Surrogate-model predictions

{"formula": "Li2Se (111) with a TiRu (110) overlayer", "xc": "estimated r2SCAN+rVV10", "remark": "this method failed a lab check: work of separation", "work of separation [J/m2]": 0.8}
{"formula": "LaRh (010) with a ScNi2 (110) overlayer", "xc": "estimated r2SCAN+rVV10", "work of separation [J/m2]": 2.63}
{"formula": "Fm-3m Ca(111) on Pa-3 PdSb2(100)", "xc": "estimated r2SCAN+rVV10", "work of separation [J/m2]": 2.02}
{"formula": "P63/mmc Ru(10-10) on Fd-3m ZnCr2O4(100)", "xc": "estimated r2SCAN+rVV10", "remark": "this method failed a lab check: work of separation", "work of separation [J/m2]": 2.38}
{"formula": "Fm-3m Th(111) on P63/mmc Tm(0001)", "xc": "estimated r2SCAN+rVV10", "work of separation [J/m2]": 2.48}
{"formula": "Ca4P2O (101) with a NiGe (101) overlayer", "xc": "estimated r2SCAN+rVV10", "remark": "this method failed a lab check: work of separation", "work of separation [J/m2]": 1.55}
{"formula": "Nb2Se (100) with a NiMnSb (110) overlayer", "xc": "estimated r2SCAN+rVV10", "work of separation [J/m2]": 1.84}
{"formula": "cubic TaN (100) with a Cr3Si (100) overlayer", "xc": "estimated r2SCAN+rVV10", "work of separation [J/m2]": 4.35}
{"formula": "Co2AlSi2 (0001) with a RhSi (100) overlayer", "xc": "estimated r2SCAN+rVV10", "work of separation [J/m2]": 2.75}
{"formula": "V3Si (110) with a TiSi2 (111) [Fddd] overlayer", "xc": "estimated r2SCAN+rVV10", "work of separation [J/m2]": 5.11}
{"formula": "InTe (100) with a VTc (110) overlayer", "xc": "estimated r2SCAN+rVV10", "work of separation [J/m2]": 2.31}
{"formula": "Pm-3m LaZn(110) on P-4m2 HgCdTe2(100) [zincblende (110)]", "xc": "estimated r2SCAN+rVV10", "remark": "this method failed a lab check: work of separation", "work of separation [J/m2]": 1.71}
{"formula": "Sn-terminated Zr2SnC (0001) (211 MAX structure) with an AgMg (110) overlayer", "xc": "estimated r2SCAN+rVV10", "remark": "this method has passed no lab check, and failed one on pairs that react", "work of separation [J/m2]": 1.96}
{"formula": "RbSmO2 (0001) with a PtTe2 (0001) overlayer", "xc": "estimated r2SCAN+rVV10", "remark": "this method failed a lab check: work of separation", "work of separation [J/m2]": 0.33}
{"formula": "Pbcn W2C(111) on R-3m LiPb(10-11)", "xc": "estimated r2SCAN+rVV10", "work of separation [J/m2]": 2.41}
{"formula": "Ir(111) on K-ended KMgF3(001) (cubic perovskite structure)", "xc": "estimated r2SCAN+rVV10", "remark": "this method failed a lab check: a work of adhesion's change between two substrates", "work of separation [J/m2]": 0.41}
{"formula": "hexagonal CdS (10-10) with an ErSb (100) overlayer", "xc": "estimated r2SCAN+rVV10", "remark": "this method failed a lab check: work of separation", "work of separation [J/m2]": 0.76}
{"formula": "P63/mmc Os(10-11) on Pm-3m NiAl(110)", "xc": "estimated r2SCAN+rVV10", "work of separation [J/m2]": 4.76}
{"formula": "BaS (100) with a BiGaO3 (100) overlayer", "xc": "estimated r2SCAN+rVV10", "work of separation [J/m2]": 0.84}
{"formula": "MgSb2O6 (001) with an YOF (0001) overlayer", "xc": "estimated r2SCAN+rVV10", "work of separation [J/m2]": 1}
{"formula": "Ta2AlC (0001) with a Nb3Pt (100) overlayer", "xc": "estimated r2SCAN+rVV10", "work of separation [J/m2]": 5.43}
{"formula": "ZrPtGe (101) with a V3B2 (100) overlayer", "xc": "estimated r2SCAN+rVV10", "work of separation [J/m2]": 4.16}
{"formula": "Pm-3m YAg(110) on Pnnm Zr2Se(100)", "xc": "estimated r2SCAN+rVV10", "work of separation [J/m2]": 1.77}
{"formula": "Pm-3m TiRu(100) on P63/mmc Pt2B(0001)", "xc": "estimated r2SCAN+rVV10", "work of separation [J/m2]": 4.89}
{"formula": "Fd-3m TiW(100) [bcc (100)] on P4/mmm CuAu(001)", "xc": "estimated r2SCAN+rVV10", "work of separation [J/m2]": 4.23}
{"formula": "Pnma FeB(001) on I4/mcm BaTe2(101)", "xc": "estimated r2SCAN+rVV10", "remark": "this method failed a lab check: work of separation", "work of separation [J/m2]": 1.46}
{"formula": "Pm-3n Nb3Au(100) on R-3c Ga2O3(01-12)", "xc": "estimated r2SCAN+rVV10", "remark": "this method failed a lab check: work of separation", "work of separation [J/m2]": 3.1}
{"formula": "Sn (100) with a TiAl (110) overlayer", "xc": "estimated r2SCAN+rVV10", "work of separation [J/m2]": 2.16}
{"formula": "Pm-3m SrTl(100) on I4/mcm Ta2B(001)", "xc": "estimated r2SCAN+rVV10", "work of separation [J/m2]": 2.66}
{"formula": "KMgF3 (100) with a TiAl3 (001) overlayer", "xc": "estimated r2SCAN+rVV10", "remark": "this method failed a lab check: work of separation", "work of separation [J/m2]": 0.93}
{"formula": "YGe (001) with a Ti2GaC (10-10) overlayer", "xc": "estimated r2SCAN+rVV10", "work of separation [J/m2]": 1.5}
{"formula": "R-3c Ni3C(01-12) on Fm-3m PbTe(110)", "xc": "estimated r2SCAN+rVV10", "remark": "this method failed a lab check: work of separation", "work of separation [J/m2]": 1.96}